Surrogate-model predictions

1. diamond-cubic Ge (Fd-3m), S on Ge's site next to Te on Ge's site: ML-HSE06 (remark: shallow levels aren't counted) transition level below conduction band (+2/0) 0.1 eV
2. monoclinic ZrO$_2$, Ga$_{\mathrm{Zr}}$-Li$_{\mathrm{i}}$ associate: ML-HSE06 (remark: shallow levels aren't counted) transition level below conduction band (+2/+1) 4.88 eV
3. rhombohedral LaAlO$_3$ (R-3c), Nb$_{\mathrm{La}}$-H$_{\mathrm{i}}$ associate: ML-predicted HSE06 (remark: shallow levels aren't counted) transition level below conduction band (+1/0) 1.3 eV
4. Cu2O (Pn-3m), interstitial Co next to interstitial H: ML-estimated HSE06 (remark: shallow levels aren't counted) transition level below conduction band (+1/0) 0.76 eV
5. InGaZnO$_4$ (P2/m), As$_{\mathrm{O}}$-Na$_{\mathrm{i}}$ associate, chemically ordered alloy: ML-predicted HSE06 (remark: shallow levels aren't counted) transition level below conduction band (+4/+2) 2.13 eV
6. C (Fd-3m), N$_{\mathrm{C}}$-Si$_{\mathrm{C}}$ associate: surrogate HSE06 (remark: shallow levels aren't counted) transition level below conduction band (0/-1) 1 eV
7. beta-Si$_3$N$_4$, Te$_{\mathrm{N}}$-C$_{\mathrm{i}}$ associate: ML-predicted HSE06 (remark: shallow levels aren't counted) transition level below conduction band (+3/+2) 5.44 eV
8. wurtzite ZnO (P6$_3$mc), C$_{\mathrm{O}}$-Cu$_{\mathrm{i}}$ associate: estimated HSE06 (remark: shallow levels aren't counted) transition level below conduction band (+1/0) 0.94 eV
9. anatase TiO$_2$ (I4$_1$/amd), Fe$_{\mathrm{Ti}}$-Nb$_{\mathrm{Ti}}$ associate: estimated HSE06 (remark: shallow levels aren't counted) transition level below conduction band (+3/+2) 3.15 eV
10. quartz (SiO$_2$) (P3$_2$21), Ge$_{\mathrm{Si}}$-Cu$_{\mathrm{i}}$ associate: estimated HSE06 (remark: shallow levels aren't counted) transition level below conduction band (+2/+1) 6.46 eV
11. CuAu-type InGaAs$_2$, C$_{\mathrm{In}}$-Ti$_{\mathrm{Ga}}$ associate, chemically ordered alloy: ML-estimated HSE06 (remark: shallow levels aren't counted) transition level below conduction band (+1/0) 0.02 eV
12. CaF2 (Fm-3m), As on F's site next to interstitial K: estimated HSE06 (remark: shallow levels aren't counted) transition level below conduction band (+4/+3) 7.27 eV
13. rock-salt MgO, I$_{\mathrm{O}}$-Ni$_{\mathrm{i}}$ associate: estimated HSE06 (remark: shallow levels aren't counted) transition level below conduction band (+2/+1) 2.99 eV
14. 4H-SiC, Be$_{\mathrm{Si}}$-Pt$_{\mathrm{Si}}$ associate: ML-HSE06 (remark: shallow levels aren't counted) transition level below conduction band (-2/-3) 0.82 eV
15. cubic BN, Br$_{\mathrm{N}}$-I$_{\mathrm{N}}$ associate: estimated HSE06 (remark: shallow levels aren't counted) transition level below conduction band (+1/0) 0.94 eV
16. diamond cubic Si (Fd-3m), C$_{\mathrm{i}}$-Si$_{\mathrm{i}}$ associate: estimated HSE06 (remark: shallow levels aren't counted) transition level below conduction band (+1/0) 0.57 eV
17. alpha-Al$_2$O$_3$ (R-3c), C$_{\mathrm{Al}}$-In$_{\mathrm{Al}}$ associate: surrogate HSE06 (remark: shallow levels aren't counted) transition level below conduction band (+2/+1) 7.47 eV
18. polar orthorhombic HfO$_2$ (Pca2$_1$), N$_{\mathrm{O}}$-Mn$_{\mathrm{i}}$ associate: ML-predicted HSE06 (remark: shallow levels aren't counted) transition level below conduction band (+3/+2) 4.37 eV
19. sinoite (Si$_2$N$_2$O), Nb$_{\mathrm{Si}}$-H$_{\mathrm{i}}$ associate: estimated HSE06 (remark: shallow levels aren't counted) transition level below conduction band (0/-1) 2.13 eV
20. tetragonal SrTiO3 (I4/mcm), Fe on Sr's site next to Fe on Ti's site: estimated HSE06 (remark: shallow levels aren't counted) transition level below conduction band (-1/-2) 0.44 eV
21. wurtzite GaN (P63mc), vacancy of Ga next to interstitial N: ML-predicted HSE06 (remark: shallow levels aren't counted) transition level below conduction band (-1/-2) 0.57 eV
22. ZrSiO$_4$ (I4$_1$/amd), C$_{\mathrm{O}}$-Sn$_{\mathrm{Zr}}$ associate: surrogate HSE06 (remark: shallow levels aren't counted) transition level below conduction band (+6/+4) 5.24 eV
23. ceria (CeO$_2$), Ta$_{\mathrm{Ce}}$-V$_{\mathrm{O}}$ associate: surrogate HSE06 (remark: shallow levels aren't counted) transition level below conduction band (+3/+1) 0.71 eV
24. cubic In$_2$O$_3$, I$_{\mathrm{O}}$-Sn$_{\mathrm{In}}$ associate: ML-estimated HSE06 (remark: shallow levels aren't counted) transition level below conduction band (+4/+2) 2.42 eV